Estimated by a model fitted to DFT

β-Ga2O3, C_Ga-Sn_Ga pair / ML-predicted HSE06 (remark: shallow levels aren't counted) / transition level above valence band (+3/+2): 0.03 eV